Machine-learning estimates, not calculations

ZrRh3(110)/CsO(011)
functional: ML-estimated r²SCAN+rVV10
remark: this method failed a lab check: work of separation
work of separation W_sep: 0.62 J m-2

Ni3S2(01-12)/Ba3SnO(100)
functional: ML-estimated r²SCAN+rVV10
work of separation W_sep: 2.07 J m-2

ZrNi3(0001)/rhombohedral Al2O3(01-12)
functional: ML-estimated r²SCAN+rVV10
remark: this method failed a lab check: work of separation
work of separation W_sep: 1.98 J m-2

trigonal GeO2(01-11)/BeSiN2(010)
functional: ML-estimated r²SCAN+rVV10
work of separation W_sep: 1.56 J m-2

CuAl2(110)/Cu2CdGeSe4(001)
functional: ML-estimated r²SCAN+rVV10
remark: this method failed a lab check: work of separation
work of separation W_sep: 0.98 J m-2

Fe(110) on N-ended Ta2N(0001) (ε-Fe2N structure)
functional: ML-estimated r²SCAN+rVV10
remark: this method has passed no lab check, and failed one on pairs that react
work of separation W_sep: 3.34 J m-2

CaF2(111)/Lu2Si2O7(110)
functional: ML-estimated r²SCAN+rVV10
work of separation W_sep: 1.26 J m-2

CuAl2(211)/In(101)
functional: ML-estimated r²SCAN+rVV10
work of separation W_sep: 1.46 J m-2